SnAl2MgAs4 (#121) | ML-GW (G₀W₀@r²SCAN) | predicted band gap: 2.11 eV
C5H5FeN7O2 (#15) | ML-HSE06 hybrid DFT | predicted band gap: 2.78 eV